ML-r2SCAN gives amorphous Si37Al32Ta31 oxide (remark: a learned potential made the glass) a formation energy of -2.97 eV/atom. ML-r2SCAN gives a-Mg0.51Al0.38Y0.11O0.636N0.406 (remark: a learned potential made the glass) a formation energy of -2.22 eV/atom. ML-r2SCAN+D3 predicts that a-Ga19Se35Te46 (remark: a learned potential made the glass) has a formation energy of -0.17 eV/atom. ML-r2SCAN+D3 gives a-As43Sb14Te43 (remark: a learned potential made the glass) a formation energy of 0.10 eV/atom. ML-r2SCAN+D3 predicts that amorphous As29Si15Se56 (remark: a learned potential made the glass) has a formation energy of -0.18 eV/atom. ML-r2SCAN+D3 predicts that a-As31Sb9Te53Se7 (remark: a learned potential made the glass) has a formation energy of 0.09 eV/atom. ML-r2SCAN+D3 gives a-Ge8As14Si25Te42Se11 (remark: a learned potential made the glass) a formation energy of 0.00 eV/atom. ML-r2SCAN+D3 predicts that a-Si14Ge3Te83 (remark: a learned potential made the glass) has a formation energy of 0.07 eV/atom. ML-r2SCAN gives amorphous As48La37Al15 oxide (remark: a learned potential made the glass) a formation energy of -2.79 eV/atom. ML-r2SCAN+D3 gives amorphous Ge28Si8Te64 (remark: a learned potential made the glass) a formation energy of 0.05 eV/atom. ML-r2SCAN predicts that amorphous 60Al2O3-13.9Sc2O3-26.1SiO2 (mol%) (remark: a learned potential made the glass) has a formation energy of -3.19 eV/atom. ML-r2SCAN+D3 predicts that amorphous Si20Ge17Cr44Te19 (remark: a learned potential made the glass) has a formation energy of -0.83 eV/atom.